ML-r2SCAN predicts that Y2NiCaIn4 [Amm2, orthorhombic] has an estimated band gap of 0.0 eV.
ML-r2SCAN on a learned potential's paths gives V_O migration in Bi2Sn2O7 [Fd-3m, cubic] (ion charge: -2, path: the easiest) a diffusion barrier of 0.8 eV.
ML-r2SCAN with hybrid band edges gives a-Ga2Sn2O7 in contact with GaN (remark: a learned potential made the glass; this method failed a lab check) a conduction band discontinuity (Ga2Sn2O7 relative to GaN) of -0.8 eV.
ML-r2SCAN predicts that the point defect V_Ga (q = 0) in CaPt2ZnGa [I-4m2, tetragonal] (gallium-rich environment) has a defect formation enthalpy ΔH_f of 1.8 eV.
ML-r2SCAN+rVV10 predicts that the TaN (110)–1L-antimonene interface has an energy per unit area to separate the interface into unrelaxed slabs of 2.5 J m⁻².
ML-r2SCAN+rVV10 with HSE06 band edges gives a NiSb2 (101) [Pnnm] contact to SiGe (110) [F-43m] (remark: this method failed a lab check) an electron barrier height of 0.8 eV.
ML-HSE06 + SOC predicts that In0.875Ga0.125As0.4375P0.5625/In0.25Al0.75As0.4375P0.5625 on AlAs0.75Sb0.25(001) (remark: this method failed a lab check) has a conduction-band edge of In0.25Al0.75As0.4375P0.5625 above that of In0.875Ga0.125As0.4375P0.5625 of 0.5 eV.
ML-r2SCAN predicts that the Pt3Yb2P(0 0 1) surface [Cmmm, orthorhombic] has a work function Φ of 4.1 eV.